Surrogate-model predictions

Crystal, Theory, Remark, Work of separation per unit area [J/m^2]
cubic V3Si(111) grown on rhombohedral GeSb2Te4(0001), ML-r2SCAN+rVV10, this method failed a lab check: work of separation, 2.71
tetragonal ZrH2(101) grown on SiO2(110) (I-42d), ML-r2SCAN+rVV10, this method failed a lab check: work of separation, 1.39
hexagonal Co(0001) grown on fluorite-type NiSi2(111), ML-r2SCAN+rVV10, -, 3.43
rhombohedral MoB2(01-12) grown on hexagonal Ti(10-11), ML-r2SCAN+rVV10, -, 5.57
tetragonal Mo5Ge3(110) grown on tetragonal SrO2(001), ML-r2SCAN+rVV10, this method failed a lab check: work of separation, 2.98
Pm-3m TiTc(100) on C2/m Ti8Se3(20-1), ML-r2SCAN+rVV10, -, 5.76
cubic HoTl(100) grown on Pu2C3-type Y2C3(100), ML-r2SCAN+rVV10, -, 2.73
L10 NbIr(110) grown on orthorhombic PdGe(101), ML-r2SCAN+rVV10, -, 3.52